Machine-learning estimates, not calculations

Q: What does estimated HSE06 give for the (Ti_Hf + W_Hf) complex in monoclinic hafnium dioxide?
A: The pair binding energy (Ti_Hf^{×} + W_Hf^{×} -> (Ti_Hf–W_Hf)^{×}, isolated defects minus complex) is 0.12 eV.

Q: What does ML-predicted HSE06 give for the (Fe_Al + Na_i) complex in w-aluminum nitride?
A: The pair binding energy (Fe_Al′ + Na_i^{•} + e⁻ -> (Fe_Al–Na_i)′, isolated defects minus complex) is 1.09 eV.

Task: estimate the ML-r²SCAN result for diffusion of Ga-site Mn via Ga vacancies in wurtzite gallium(III) nitride (P63mc) (q = -4).
Answer: migration barrier 2.1 eV

Task: estimate the estimated HSE06 result for the (Ag_Ga + Mg_Ga) complex in monoclinic gallia (remark: shallow levels aren't counted).
Answer: (0/-1) CTL above the VBM 1.12 eV

Task: estimate the ML-predicted HSE06 result for Mn migration by the vacancy mechanism in SiC (P63mc) (4H, on Si's site, paired with a vacancy of Si, charge 0).
Answer: migration barrier 4.99 eV

Q: What does surrogate HSE06 give for the (C_O + V_O) complex in θ-aluminium oxide?
A: The pair binding energy (Fermi energy at mid-gap, isolated defects minus complex) is 1.35 eV.

Task: estimate the ML-estimated HSE06 result for N on O's site next to interstitial Li in monoclinic ZrO2 (P21/c).
Answer: pair binding energy (neutral pair from neutral constituents, isolated defects minus complex) 3.92 eV

Q: What does surrogate HSE06 give for the (Be_Hf + W_Hf) complex in ordered Hf0.5Zr0.5O2 (Pc) (ordered alloy structure)?
A: The pair binding energy (Be_Hf^{×} + W_Hf^{••} -> (Be_Hf–W_Hf)^{••}, isolated defects minus complex) is 0.58 eV.